Machine-learning estimates, not calculations

zincblende Si₀.₅Ge₀.₅ [F4̄3m], complex formed by silver at the silicon position and cadmium at the silicon position, compositionally ordered alloy; ML-estimated HSE06 (remark: shallow levels aren't counted); charge-state transition level (−2/−3) referenced to the VBM 0.96 eV
diamond-cubic germanium, complex formed by substitutional zinc and interstitial oxygen; ML-estimated HSE06 (remark: shallow levels aren't counted); acceptor ionization energy (0/−1) 0.08 eV
α-quartz silica [P3₂21], complex formed by a silicon monovacancy and interstitial chromium; ML-estimated HSE06 (remark: shallow levels aren't counted); charge-state transition level (−3/−4) referenced to the VBM 7.59 eV
ordered Hf₀.₅Zr₀.₅O₂ [Pc], complex formed by beryllium at the hafnium position and manganese at the zirconium position, compositionally ordered alloy; estimated HSE06 (remark: shallow levels aren't counted); charge-state transition level (+2/+1) referenced to the VBM 0.65 eV